Estimates, from a fitted model

# ML-estimated bandgap [eV]; ML-estimated thermal conductivity [W/(cm K)]; ML-estimated compression modulus [GPa]; ML-estimated hardness H [GPa]
In8S0.98Te14.02 is 1.0, 0.0058, 23.7, 1.28
LiCoS2 is 0.9, 0.056, 66, 2.83
CsZn0.5W1.5O6 is 3.9, 0.0134, 52, 4.53
SrZnS2 is 3.3, 0.0179, 58, 2.79
Bi1.08B0.92Se3 is 1.1, 0.0083, 29.4, 1.55
MgBi0.08Sb1.92O6 is 3.8, 0.285, 187, 10.6
Cs2LiNbO4 is 5.1, 0.0100, 33.8, 2.30
Ag3B6ClO10 is 3.9, 0.0231, 104, 5.8